Estimates for ideal, clean interfaces

compound; method; remark; work of separation [J/m²]
B2 HoHg (111)/cubic HfPdSn (100) interface; ML-estimated r2SCAN+rVV10; this method failed a lab check: work of separation; 2.58
orthorhombic LaRh (001)/mullite-type Bi₂Al₄O₉ (010) interface; ML-estimated r2SCAN+rVV10; this method failed a lab check: work of separation; 1.3
cubic La (111)/half-Heusler ZrCoBi (100) interface; ML-estimated r2SCAN+rVV10; this method failed a lab check: work of separation; 2.36
tetragonal CuAu (101)/orthorhombic Te₂SO₇ (110) interface; ML-estimated r2SCAN+rVV10; this method failed a lab check: work of separation; 0.68